Estimates, from a fitted model

Columns: ML-estimated bandgap [eV]; ML-estimated melting point [K]; ML-estimated volume per atom [Å³]; ML-estimated shear modulus G [GPa]
Sc3GaS6, 2.21, 1576, 20.6, 35
Hf3.6In32Ir2.4S21, 1.01, 1046, 24.1, 22
Ba5Hf2ZnB2O13, 4.77, 1934, 14.67, 46
LaAlS3, 2.93, 1550, 21.0, 37
BiI2.96Br0.04, 1.81, 663, 42.5, 7.2
MnPSe2.82Te0.18, 2.23, 1053, 24.0, 17
As0.8Ge0.2, 0.86, 774, 22.9, 24
SrGe0.1Sn1.9O2N2, 2.41, 1618, 14.97, 56
GdAl3Fe4O12, 2.21, 1758, 10.00, 100
Li6AsF3, 3.56, 1169, 11.24, 38
Li2Si0.4Ge0.6PbS4, 2.46, 1111, 20.5, 20
B2SBr2, 3.49, 481, 24.2, 6.2
ZnCu2Sn0.39Ge0.61S4, 1.85, 1275, 19.23, 32
Sm0.61Sr0.39MnO3, 1.22, 1990, 11.41, 80
Ce2TlBS5 (space group Ima2), 2.04, 1488, 23.2, 23
GaAgSeS, 2.20, 1134, 22.8, 19
MgZnSnO4, 3.97, 1959, 11.32, 74
SrAl4O6.95S0.05 (space group C2/c), 6.08, 2171, 13.18, 50
Ag2.76Cs0.24AsO4, 2.08, 996, 15.30, 13
N0.9O0.1, 4.35, 195, 14.22, 4.1
Hf0.2Zr0.8O2, 5.15, 2670, 11.48, 100
BN0.95Pt0.05, 3.93, 1655, 9.34, 100
CsSmPbS4, 2.02, 1155, 29.5, 14
ClMnS2Tb, 2.43, 1404, 21.8, 25
NaAg3(IrO3)2, 0.78, 1226, 13.10, 30
B1.2Cu1.1Se1.9, 2.72, 1114, 16.48, 46
CsBiTe2, 0.54, 1031, 40.3, 14
Rb2CuSb0.06Cl1.94Br2, 1.79, 657, 31.0, 6.4
La2PbS5, 1.70, 1567, 24.0, 31
TlIn0.95Ga0.05S2 (space group I-42d), 2.43, 993, 25.7, 14
TlSnAs0.9P0.1S4, 1.99, 733, 26.1, 11
SrZnSnS4, 2.86, 1304, 25.0, 20